Compound	Method	Remark	Result
CuAlO₂(112̄0) [R3̄m] with a CuAlSe₂(110) [I4̄2d] overlayer, fit 2	ML-r²SCAN+rVV10 with HSE06 band edges	-	band offset VBM(CuAlSe₂) − VBM(CuAlO₂) 0.8 eV
PdS₂(001) [Pbca] with a KGa₃(112) [I4̄m2] overlayer	ML-r²SCAN+rVV10 with HSE06 band edges	-	band offset VBM(KGa₃) − VBM(PdS₂) 0.4 eV
Si₂N₂O(100) [Cmc2₁] with an InGaP₂(112) [P4̄m2] [zincblende (110)] overlayer	ML-r²SCAN+rVV10 with HSE06 band edges	-	band offset VBM(InGaP₂) − VBM(Si₂N₂O) 1.9 eV
Fm-3m K2O(111) on C2/c LaNbO4(110)	ML-r²SCAN+rVV10 with HSE06 band edges	-	band offset VBM(K₂O) − VBM(LaNbO₄) 1.8 eV
Ca₃WO₆(001) [P2₁/c] with a CsAgO(110) [I4/m] overlayer	ML-r²SCAN+rVV10 with HSE06 band edges	-	band offset VBM(CsAgO) − VBM(Ca₃WO₆) 0.7 eV
I-42m Cu2HgSiTe4(110) on Pbam PbZrO3(100)	ML-r²SCAN+rVV10 with HSE06 band edges	-	band offset VBM(Cu₂HgSiTe₄) − VBM(PbZrO₃) 1.1 eV
RbTmS₂(0001) [R3̄m] with a SrF₂(111) [Fm3̄m] overlayer	ML-r²SCAN+rVV10 with HSE06 band edges	4f levels left out	band offset VBM(SrF₂) − VBM(RbTmS₂) -6.9 eV
Si(100) [Fd3̄m] with a Zn₂SnO₄(101) [Imma] [spinel (111)] overlayer	ML-r²SCAN+rVV10 with HSE06 band edges	-	band offset VBM(Zn₂SnO₄) − VBM(Si) -2.5 eV
Fd-3m Si(110) on Fd-3m Si(110), fit 2	ML-r²SCAN+rVV10 with HSE06 band edges	-	band offset VBM(film) − VBM(substrate) 0.0 eV
F-43m ScPtSb(110) on I4/mcm Ba3SiO5(001)	ML-r²SCAN+rVV10 with HSE06 band edges	-	band offset VBM(ScPtSb) − VBM(Ba₃SiO₅) 2.4 eV
Ba₄Ta₂O₉(101̄0) [P6₃/m] with a MgTe₂O₅(010) [Pbcn] overlayer	ML-r²SCAN+rVV10 with HSE06 band edges	-	band offset VBM(MgTe₂O₅) − VBM(Ba₄Ta₂O₉) 0.2 eV
Fm-3m KCl(110) on F-43m ZnS(110)	ML-r²SCAN+rVV10 with HSE06 band edges	-	band offset VBM(KCl) − VBM(ZnS) -2.1 eV